Estimates, from a fitted model

Columns: ML-estimated volume per atom [Å³]; ML-estimated enthalpy of formation from the elements [eV/atom]
CdMn7N12 12.24 -0.01
BCl2CsFeHO9 14.47 -1.02
Tl4Cr5O17 15.60 -1.56
Be2Cu2Ge3Na2O11 11.53 -1.99
OsP4Yb 16.48 -0.81
B2CdFKMg2O6 11.78 -2.68
Cr3CsF6O6S2 14.91 -2.26
C6Cl4H10P4Pt 14.53 -0.17
Ca3NaNb5O17Sn 12.86 -2.90
TmCuSe4 22.5 -0.95
F5NaS 14.86 -2.08
CsF6GeNa 16.66 -2.96
GeS4Sn2 24.9 -0.45
SnAsH4C5BrO3 14.16 -0.47
Pbcn IrMnO6P 11.06 -1.80
AgS2 19.64 -0.09
ordered Ba0.5Sr0.5O 19.02 -2.94
YI3O12 14.81 -0.76
Rb3InSb2 41.9 -0.49
Ba2Ga4O17Si4 14.66 -2.93
I-43d B3Nd2 15.29 -0.54
FeH5Mo8S3Te2 14.40 -0.33
B6Ca2FNa3O12 11.26 -2.84
As3Ho3Pd3Pt2 18.31 -1.09